1. InTa deposited on a-ZrO2: ML-r²SCAN (remark: a learned potential made the glass; this method failed a lab check) eWF 4.02 eV
2. NiGa/4H-SiC(0001) interface: ML-r²SCAN interfacial energy per unit area (γ_int) 1.63 J/m2
3. monoclinic CuCd2GaO4 in P2_1/m: ML-r²SCAN ε∞ (r2SCAN) 5.44
4. (121) orthorhombic CaRu2B6 surface in Immm: ML-RPBE ΔE_C (RPBE) 2.00 eV
5. amorphous Al0.76Ba0.16Zr0.08O1.46: ML-r²SCAN+rVV10 (remark: a learned potential made the glass) density ρ 3.75 g/cm³
6. (11-2) triclinic Li3CoO3 surface in P-1, from the bulk band edges: ML-r²SCAN+U IP 4.86 eV
7. (01-12) rhombohedral La5Te4I surface in R32: ML-r²SCAN+rVV10 WF 2.90 eV
8. F-43m InP(110) on P-3m1 Nd2O3(0001): ML-r²SCAN+rVV10 with HSE06 band edges (remark: 4f levels left out) VBM of InP relative to Nd2O3 1.97 eV
9. K2TmWO4(PO4) in Ibca: ML-r²SCAN effective mass of holes 12.7 mₑ
10. Zr-terminated SrZrO3(010) (orthorhombic perovskite structure)–Pb(111) interface: ML-r²SCAN+rVV10 with HSE06 band edges φBn 1.95 eV
11. Mg3GaAg9Au in P6/mmm: ML-r²SCAN E_f -0.10 eV/atom
12. LaGaO3/Ba0.5Pb0.5Hf0.25Ti0.75O3 on PbHfO3(001): an ML model of a dielectric-dependent hybrid + SOC (remark: this method failed a lab check) VBM of LaGaO3 relative to Ba0.5Pb0.5Hf0.25Ti0.75O3 -0.52 eV
13. MoB2(10-14)/MoO3(100) interface: ML-r²SCAN+rVV10 with HSE06 band edges (remark: this method failed a lab check) φBn 0.27 eV
14. NiB/InGaAs2(110) interface: ML-r²SCAN interfacial energy per unit area (γ_int) 0.92 J/m2
15. In0.125Al0.5Ga0.375N/GaN on GaN(0001): ML-HSE06 + SOC (remark: this method failed a lab check) CBM of GaN relative to In0.125Al0.5Ga0.375N -0.18 eV
16. amorphous Ge21Si8Ga71: ML-HSE (remark: a learned potential made the glass) predicted electronic gap not counting tail states 1.86 eV